# Output of a DFT surrogate for real and hypothetical materials (not calculations)

| compound | functional | remark | electron barrier [eV] |
|---|---|---|---|
| lanthanum dicarbide/beryllium telluride (001) interface | ML-r²SCAN with HSE06 band edges | this method failed a lab check | 1.18 |
| Ni2In/aluminum arsenide (110) interface | ML-r²SCAN with HSE06 band edges | this method failed a lab check | 0.92 |
| tantalum monoboride/silicon(111) interface, with segregated Ir | ML-r²SCAN with HSE06 band edges | this method failed a lab check | 0.65 |
| YIr2/gallium nitride (000-1) interface | ML-r²SCAN with HSE06 band edges | this method failed a lab check | 0.29 |
| HfSn on F-terminated diamond(001) | ML-r²SCAN with HSE06 band edges | this method failed a lab check | 0.67 |
| Mg2Au/germanium(110) interface | ML-r²SCAN with HSE06 band edges | this method failed a lab check | 0.63 |
| VIr/SiGe(001) interface | ML-r²SCAN with HSE06 band edges | this method failed a lab check | 0.71 |
| tantalum monoboride/c-BN(110) interface | ML-r²SCAN with HSE06 band edges | this method failed a lab check | 3.15 |
| hafnium dihydride/diamond(110) interface | ML-r²SCAN with HSE06 band edges | this method failed a lab check | 4.42 |
| zirconium dodecaboride/germanium(110) interface | ML-r²SCAN with HSE06 band edges | this method failed a lab check | 0.45 |
| WP2 on InAs(001) | ML-r²SCAN with HSE06 band edges | this method failed a lab check | -0.36 |
| ZrRu2/SiGe(110) interface | ML-r²SCAN with HSE06 band edges | this method failed a lab check | 0.58 |